Rough figures, taken from calculations and perturbed at random

At the approximate HSE06 level, the 1NN complex of the N interstitial with a single O interstitial in 4H-SiC [P63mc] (remark: N_i–O_i can rearrange into a lower defect; N_i can rearrange into a lower defect) shows a neutral binding energy of 0.66 eV.

At the approximate HSE06 level, a Ga vacancy beside substitutional Si on the Ga sublattice in hexagonal GaN shows a complex binding energy with E_F at the conduction band's bottom of 1.45 eV.

At the approximate HSE06 level, the nearest-neighbour configuration of Si occupying one As site and a single Si atom replacing As in zinc-blende GaAs [F-43m] shows a binding energy (positive if they attract) (Si_As(-1) + Si_As(-1) + h⁺ → Si_As–Si_As(-1)) of 0.13 eV.

At the approximate HSE06 level, Ca on Al's site next to interstitial H in wurtzite AlN shows a charge-conserving binding energy for Ca_Al(0) + H_i(+1) → Ca_Al–H_i(+1) of 1.44 eV.